Q: What does ML-DFT-r2SCAN give for amorphous SiO2/HfO2 with a mixed-oxide dipole layer (75% Y, 25% Rb) (remark: a learned potential made the glass; this method failed a lab check; the HfO2 is largely crystalline)?
A: The ΔVT is -0.868 V.

Q: What does ML-DFT-r2SCAN give for an amorphous SiO2/HfO2 gate stack with 10.9×10¹⁴ cations/cm² in its 50% Cs–50% Mg oxide dipole layer (remark: a learned potential made the glass; this method failed a lab check; the HfO2 is largely crystalline)?
A: The ΔVT is -1.381 V.